Estimates from a network trained on simulations for materials that may not exist.

formula	theory	remark	result
amorphous Al0.5B0.5O0.91N0.39 on 4H-SiC	ML-r²SCAN with hybrid band edges	a learned potential made the glass; this method failed a lab check	conduction band step from 4H-SiC to Al₀.₅B₀.₅O₀.₉₁N₀.₃₉ 1.77 eV
a-Ti₀.₇Si₀.₃O₁.₂₂N₀.₅₂/GaN interface	ML-r²SCAN with hybrid band edges	a learned potential made the glass; this method failed a lab check	conduction band step from GaN to Ti₀.₇Si₀.₃O₁.₂₂N₀.₅₂ 0.69 eV
a-HfTiO₄/Ga₂AsSb interface	ML-r²SCAN with hybrid band edges	a learned potential made the glass; this method failed a lab check	conduction band step from Ga₂AsSb to HfTiO₄ 1.53 eV
a-Er₀.₉Y₀.₁O₀.₉₁N₀.₃₉/4H-SiC interface	ML-r²SCAN with hybrid band edges	a learned potential made the glass; this method failed a lab check; 4f levels left out	conduction band step from 4H-SiC to Er₀.₉Y₀.₁O₀.₉₁N₀.₃₉ -0.36 eV
a-Ta₀.₇Zr₀.₃O₂.₃₅/4H-SiC interface	ML-r²SCAN with hybrid band edges	a learned potential made the glass; this method failed a lab check	conduction band step from 4H-SiC to Ta₀.₇Zr₀.₃O₂.₃₅ 0.34 eV
a-Al₀.₉Lu₀.₁N/GaN interface	ML-r²SCAN with hybrid band edges	a learned potential made the glass; this method failed a lab check	conduction band step from GaN to Al₀.₉Lu₀.₁N₁ 0.90 eV
a-Sr₀.₈Ga₀.₂O₁.₁/In₂AsP interface	ML-r²SCAN with hybrid band edges	a learned potential made the glass; this method failed a lab check	conduction band step from In₂AsP to Sr₀.₈Ga₀.₂O₁.₁ 2.15 eV
a-Si₀.₉Ta₀.₁O₁.₇₆N₀.₂/GaN interface	ML-r²SCAN with hybrid band edges	a learned potential made the glass; this method failed a lab check	conduction band step from GaN to Si₀.₉Ta₀.₁O₁.₇₆N₀.₂ 3.14 eV
a-MgO/3C-SiC interface	ML-r²SCAN with hybrid band edges	a learned potential made the glass; this method failed a lab check	conduction band step from 3C-SiC to MgO 2.57 eV
a-Nd₂O₃/Ga₂AsP interface	ML-r²SCAN with hybrid band edges	a learned potential made the glass; this method failed a lab check; 4f levels left out	conduction band step from Ga₂AsP to Nd₂O₃ 1.26 eV
a-Ga₀.₆P₀.₄O₁.₁₆N₀.₅/4H-SiC interface	ML-r²SCAN with hybrid band edges	a learned potential made the glass; this method failed a lab check	conduction band step from 4H-SiC to Ga₀.₆P₀.₄O₁.₁₆N₀.₅ 0.84 eV
a-Mg₀.₆Zr₀.₄O₁.₄/4H-SiC interface	ML-r²SCAN with hybrid band edges	a learned potential made the glass; this method failed a lab check	conduction band step from 4H-SiC to Mg₀.₆Zr₀.₄O₁.₄ 0.46 eV
a-Sc₀.₈Zr₀.₂O₁.₆/MoS₂ monolayer interface	ML-r²SCAN with hybrid band edges	a learned potential made the glass; this method failed a lab check	conduction band step from MoS₂ to Sc₀.₈Zr₀.₂O₁.₆ 2.63 eV
a-Zr₀.₆Si₀.₄O₁.₇₁N₀.₁₉/GaN interface	ML-r²SCAN with hybrid band edges	a learned potential made the glass; this method failed a lab check	conduction band step from GaN to Zr₀.₆Si₀.₄O₁.₇₁N₀.₁₉ 1.96 eV
amorphous B0.9Mg0.1O1.45 on GaN	ML-r²SCAN with hybrid band edges	a learned potential made the glass; this method failed a lab check	conduction band step from GaN to B₀.₉Mg₀.₁O₁.₄₅ 4.52 eV
amorphous Sr0.6Zr0.4O1.02N0.25 on Si	ML-r²SCAN with hybrid band edges	a learned potential made the glass; this method failed a lab check	conduction band step from Si to Sr₀.₆Zr₀.₄O₁.₀₂N₀.₂₅ 1.09 eV
a-Nb₀.₅Zr₀.₅O₁.₆₄N₀.₄₁/GaN interface	ML-r²SCAN with hybrid band edges	a learned potential made the glass; this method failed a lab check	conduction band step from GaN to Nb₀.₅Zr₀.₅O₁.₆₄N₀.₄₁ 0.37 eV
a-Y₀.₇Nb₀.₃O₁.₈/GaAs interface	ML-r²SCAN with hybrid band edges	a learned potential made the glass; this method failed a lab check	conduction band step from GaAs to Y₀.₇Nb₀.₃O₁.₈ 1.41 eV
amorphous Al0.5Y0.5O1.29N0.14 on GaN	ML-r²SCAN with hybrid band edges	a learned potential made the glass; this method failed a lab check	conduction band step from GaN to Al₀.₅Y₀.₅O₁.₂₉N₀.₁₄ 1.76 eV
a-Ta₀.₆Ti₀.₄O₂.₃/GaN interface	ML-r²SCAN with hybrid band edges	a learned potential made the glass; this method failed a lab check	conduction band step from GaN to Ta₀.₆Ti₀.₄O₂.₃ 0.97 eV
a-B₀.₇Hf₀.₃O₁.₆₅/4H-SiC interface	ML-r²SCAN with hybrid band edges	a learned potential made the glass; this method failed a lab check	conduction band step from 4H-SiC to B₀.₇Hf₀.₃O₁.₆₅ 2.13 eV
a-Hf₀.₆Sr₀.₄O₁.₆/MoS₂ monolayer interface	ML-r²SCAN with hybrid band edges	a learned potential made the glass; this method failed a lab check	conduction band step from MoS₂ to Hf₀.₆Sr₀.₄O₁.₆ 3.45 eV
a-Ti₃N₄/GaN interface	ML-r²SCAN with hybrid band edges	a learned potential made the glass; this method failed a lab check	conduction band step from GaN to Ti₃N₄ -0.04 eV
a-Zr₀.₆Si₀.₄O₁.₇₁P₀.₁₉/GaN interface	ML-r²SCAN with hybrid band edges	a learned potential made the glass; this method failed a lab check	conduction band step from GaN to Zr₀.₆Si₀.₄O₁.₇₁P₀.₁₉ 2.35 eV